Machine-learning estimates for known or invented materials

1. In$_2$TiSc$_5$ (Amm2): ML-r²SCAN ω$_p$ 1.74 eV
2. VMoP$_2$O$_7$ (P2$_1$): ML-r2SCAN+U electron effective mass m* 0.75 m₀